- GaBiCa2O6 in Cmm2, No. 35: ML-r²SCAN predicted band-gap energy 1.45 eV
- Ga9Ag4Ca11 in Immm, No. 71: ML-r²SCAN bulk modulus B0 43.3 GPa
- a-Te59Ge16Se16As9: ML-r²SCAN+D3 (remark: a learned potential made the glass) per-atom formation energy 0.04 eV atom⁻¹
- ScRb2LiTe3 in C2/m, No. 12: ML-HSEsol predicted band-gap energy 2.47 eV
- a-Se54Sb23Ge23: ML-r²SCAN+rVV10 (remark: a learned potential made the glass) Young's modulus (Y) 22.2 GPa
- LaSiTe3 in R-3: ML-r²SCAN bulk modulus B0 13.9 GPa
- β-AlGaO3/β-(In0.25Ga0.75)2O3 heterostructure, strained to β-Al0.75In0.5Ga0.75O3 (−201): an ML model of a dielectric-dependent hybrid + SOC (remark: this method failed a lab check) Ec(β-In0.5Ga1.5O3) - Ec(β-AlGaO3) -0.85 eV
- Zr3Ti9C6N5 in Pmma: ML-r²SCAN predicted band-gap energy 0.00 eV
- MoSn3O6 in R-3, No. 148: ML-r²SCAN electronic dielectric constant 7.40
- WSr2S7O26 in C2/c, No. 15: ML-r²SCAN+U, with HSE06's ε∞ static dielectric constant 6.45
- In3YN4 in Cmc21, No. 36, neutral vacant indium site (Vac_In), In-rich: ML-r²SCAN formation energy 5.31 eV
- Sn4AgPd3La2 in P-4m2, No. 115: ML-r²SCAN heat of formation -0.77 eV atom⁻¹